Si2As2O7 in P-1 / ML-DFT (r2SCAN) / ε_∞: 2.77
Sr2Bi2O5 in P21/m, Ce incorporated on the Bi sublattice / ML-hybrid DFT (HSE06) (remark: further charges may be stable) / (+/0) charge transition level above the VBM: 2.18 eV